Q: What does ML-r²SCAN+U give for Mg14CdCu3HgO20 (P63mc)?
A: The VB1–VB2 splitting in the spin channel of the VBM is 0.005 eV.